| Formula | Space group | System | Functional | Remark | Result |
|---|---|---|---|---|---|
| hexagonal Pd2Ge(10-10)/Cu3Au-type VIr3(110) interface, lattice match 2 | - | - | ML-r²SCAN+rVV10 | this method failed a lab check | work of separation W_sep 4.3 J/m² |
| (021) Ba2Ni5Ge3 surface | Ibam | - | ML-r²SCAN+rVV10 | - | work function Φ 3.2 eV |
| monolayer ZrSe2 on Re(0001) | - | - | ML-r²SCAN+rVV10 with HSE06 band edges | this method failed a lab check | Ec − EF at the interface 0.3 eV |
| La2Br2I3Cl | P3m1 | - | ML-r²SCAN+rVV10 | - | effective mass of holes 1.8 m_e |
| MgZrTi2O7 | P-1 | - | ML-r²SCAN | - | formation energy per atom -3.4 eV per atom |
| CaInTaO5 | C2/c | neutral Ca vacancy, Ca-rich | ML-r²SCAN | - | defect formation enthalpy ΔHf 10.1 eV |
| Cs6NiTe3Pb2O7 | P2/c | - | ML-HSE | - | electronic dielectric constant 3.9 |
| Y4InFePd18 | Pm | - | ML-r²SCAN | - | formation energy per atom -0.7 eV per atom |